Approximate values: calculated results with some random noise added.

As for diffusion of the Mn_{Ni}-V_{Ni} complex in orthorhombic nickel monosilicide, the highest transition-state energy among solute hops with approximate r2SCAN comes out at 1.89 eV.
With the approximate r2SCAN functional, the highest transition-state energy among solute hops for diffusion of the Ti_{Hf}-V_{Hf} complex in polar orthorhombic hafnium dioxide (-4 charge state) works out to 2.4 eV.
Going by approximate r2SCAN, the highest transition-state energy among solute hops for S migration by the vacancy mechanism in SiC (P63mc, 4H, on Si's site, paired with a vacancy of Si, charge -2) should be about 3.21 eV.
Result for diffusion of the N_{O}-V_{O} complex in polar orthorhombic hafnium dioxide (+1 charge state), approximate r2SCAN level, highest transition-state energy among solute hops: 1.1 eV.
The approximate r2SCAN number for the highest transition-state energy among solute hops of diffusion of the Ge_{Zr}-V_{Zr} complex in monoclinic zirconium oxide (-4 charge state) is about 1.89 eV.
The approximate r2SCAN data give the highest transition-state energy among solute hops for diffusion of the Cr_{Ta}-V_{Ta} complex in rock-salt tantalum(IV) carbide (remark: The lowest form has the vacancy as far from the guest as the definition allows, so they may repel, and be kept together only by the definition) as 3.45 eV.
For the highest transition-state energy among solute hops of diffusion of the In_{Ti}-V_{Ti} complex in titanium(III) nitride, approximate r2SCAN yields 1.8 eV.
The predicted highest transition-state energy among solute hops for Al migration by the vacancy mechanism in Mo (Im-3m, bcc, on Mo's site, paired with a vacancy of Mo), using approximate r2SCAN, is 1.18 eV.
Property: highest transition-state energy among solute hops; system: diffusion of the Si_{B}-V_{B} complex in zinc-blende boron monoarsenide (-2 charge state); approximate HSE06 value: about 2.11 eV.
With the approximate HSE06 functional, the highest transition-state energy among solute hops for diffusion of the F_{O}-V_{O} complex in rutile tin(IV) oxide (+3 charge state) (remark: The guest and the vacancy have formal charges of one sign, so they may repel, and be kept together only by the definition) works out to about 0.1 eV.
With approximate HSE06, the highest transition-state energy among solute hops for Sb migration by the vacancy mechanism in SiC (F-43m, 3C, on Si's site, paired with a vacancy of Si, charge 0, unpaired electrons: 1) is 4.47 eV.
Checked the approximate r2SCAN highest transition-state energy among solute hops for Ga migration by the vacancy mechanism in Si (Fd-3m, diamond-cubic, on Si's site, paired with a vacancy of Si, charge -1, unpaired electrons: 2) and got about 0.8 eV.
For diffusion of the N_{O}-V_{O} complex in rutile titanium(IV) oxide (+1 charge state) (remark: The test that the top is a first-order saddle didn't settle), the highest transition-state energy among solute hops at the approximate r2SCAN level of theory is 1.69 eV.
With approximate r2SCAN, the highest transition-state energy among solute hops for diffusion of the Si_{In}-V_{In} complex in bixbyite indium sesquioxide (-2 charge state) is 1.6 eV.
Our approximate HSE06 estimate of the highest transition-state energy among solute hops for diffusion of the Si_{Zn}-V_{Zn} complex in zinc-blende ZnS (neutral) is about 2.21 eV.
Here the highest transition-state energy among solute hops for diffusion of the Mg_{Ti}-V_{Ti} complex in anatase titanium(IV) oxide (-6 charge state) (remark: The guest and the vacancy have formal charges of one sign, so they may repel, and be kept together only by the definition) is given by approximate r2SCAN as about 1.83 eV.
